Neural-network predictions for known or invented materials.

At the ML-r2SCAN level, Sr2Rh2Si [C2/c] shows a R at λ = 550 nm of 49.3 %.
According to ML-r2SCAN, La4RuCu2 [R-3m] has a R at λ = 550 nm of 54.4 %.
According to ML-r2SCAN, Sr6Sc6Al3Zn4In8Ga3 [C2] has a R at λ = 550 nm of 55.4 %.
At the ML-r2SCAN level, LaZr2Rh3 [P4/mmm] shows a R at λ = 550 nm of 46.4 %.
According to ML-r2SCAN, SrRh2Sn2 [Fddd] has a R at λ = 550 nm of 43.0 %.
At the ML-r2SCAN level, Mn8Zn10Ga5Ni14Ag [P4/mmm] shows a R at λ = 550 nm of 49.9 %.
At the ML-r2SCAN level, VZnCoGe [C2/m] shows a R at λ = 550 nm of 52.6 %.
At the ML-r2SCAN level, Sc5TaNi2Pt4 [C2/c] shows a R at λ = 550 nm of 52.3 %.